{"compound": "Mg2ZnN2", "space_group": "Ibca", "system": "O on N's site, in the growth that favours it most", "method": "ML-r2SCAN with HSE06 band edges", "remark": "further charges may be stable", "formation energy with Fermi level in mid gap [eV]": 0.34}
{"compound": "BAs(001) covered by V₃Sn", "method": "ML-r2SCAN", "interface energy [J/m²]": 0.98}
{"compound": "two-layer CaAsSe₃", "method": "ML-r2SCAN+rVV10", "remark": "this method failed a lab check", "work of separation [J/m²]": 0.248}
{"compound": "Ag₅VO₄F₂", "space_group": "Amm2", "method": "ML-r2SCAN", "formation energy [eV/atom]": -1.21}
{"compound": "Mn₂Si₂O₇", "space_group": "P2₁", "method": "ML-HSE06, on the structure from r2SCAN+U", "electronic permittivity": 3.50}
{"compound": "Ca₂Ga₂₁FeCo₄", "space_group": "P6̄m2", "method": "ML-r2SCAN", "predicted band gap [eV]": 0.00}
{"compound": "NpP₂O₇", "space_group": "Pa3̄", "method": "ML-r2SCAN+U and HSE06", "static dielectric constant": 7.0}
{"compound": "LiVBr₆", "space_group": "R3̄", "method": "ML-r2SCAN+rVV10", "shear modulus [GPa]": 11.1}
{"compound": "BiSbCl", "space_group": "C2/m", "method": "ML-r2SCAN+rVV10", "electron effective mass [m_e]": 0.227}
{"compound": "Rh(111) on YTaO4(010) (M′-fergusonite structure)", "method": "ML-r2SCAN+rVV10 with HSE06 band edges", "electron barrier [eV]": 1.51}
{"compound": "Zn(0001) on Nb2C(0001) (anti-CdI2 structure)", "method": "ML-r2SCAN+rVV10", "remark": "this method failed a lab check", "work of separation [J/m²]": 3.44}
{"compound": "NiPdTe₃", "space_group": "I4/mcm", "method": "ML-r2SCAN", "shear modulus [GPa]": 24.5}
{"compound": "Ti₂GaAl", "space_group": "Fm3̄m", "method": "ML-r2SCAN, quasi-harmonic to first order", "mean linear thermal expansion at 300 K by r2SCAN [10⁻⁶/K]": 10.1}
{"compound": "a-(ZrO₂)₀.₄₂₄(SiO₂)₀.₃₇(Al₂O₃)₀.₀₈₇(HfO₂)₀.₁₂", "method": "ML-r2SCAN", "remark": "a learned potential made the glass", "static dielectric constant": 12.0}
{"compound": "largely disordered PtIr on Al₂O₃", "method": "ML-r2SCAN", "remark": "a learned potential made the glass", "unrelaxed work of separation [J/m²]": 1.33}
{"compound": "Sc₂CoSi₂", "space_group": "P4/mbm", "system": "(001) surface", "method": "ML-r2SCAN", "work function [eV]": 3.26}
{"compound": "Ag₂BiTcO₆", "space_group": "P2₁/c", "system": "(111) surface", "method": "ML-r2SCAN", "surface energy [J/m2]": 0.33}
{"compound": "BiS₂ (bismuth disulfide)", "space_group": "P2₁", "system": "N dopant on a S site (NS)", "method": "an ML model of the study of a defect (r2SCAN+rVV10, against HSE06's band edges)", "remark": "further charges may be stable", "defect's formation energy in mid-gap, under the growth that favours it [eV]": 3.29}
{"compound": "Zn₂(OH)I", "space_group": "Pnma", "method": "ML-r2SCAN", "electron effective mass [m_e]": 0.29}
{"compound": "NaTaO3/KTaO3 on Ba0.5Sr0.5Zr0.75Sn0.25O3(001)", "method": "an ML model of a dielectric-dependent hybrid+SOC", "remark": "this method failed a lab check", "electron barrier from the first layer into the second [eV]": -0.24}
{"compound": "BaMgRuAs₂", "space_group": "I4̄m2", "method": "ML-r2SCAN", "predicted band gap [eV]": 0.00}
{"compound": "a-Ga₃₃Si₁₁Te₁₆Se₄₀ (at.%)", "method": "ML-r2SCAN+D3", "remark": "a learned potential made the glass", "formation energy [eV/atom]": -0.43}
{"compound": "Pt₁₅Mn₂Pb₄Sb₈Te₂", "space_group": "R3̄m", "system": "(0001) surface", "method": "ML-RPBE", "adsorption energy of OOH by RPBE [eV]": 4.08}
{"compound": "CdSiSbN", "space_group": "Cc", "system": "missing N atom (VN)", "method": "ML-r2SCAN with HSE06 band edges", "remark": "further charges may be stable", "transition level above valence band (0/-1) [eV]": 0.58}